| Formula | Theory | Remark | Conduction band offset (InSb relative to In0.5Ga0.5P) [eV] |
|---|---|---|---|
| junction between Ga0.5In0.5P and InSb, (001) orientation, at the in-plane lattice constant of InP | ML-HSE06 + spin-orbit coupling | this method failed a lab check | -0.1 |